Learned estimates of DFT results:

Formula & Space group & Functional & Predicted energy gap [eV] \\
\hline
triclinic La$_{4}$Al$_{7}$InPdRh$_{5}$ & P1 & ML-DFT (r2SCAN) & 0.00 \\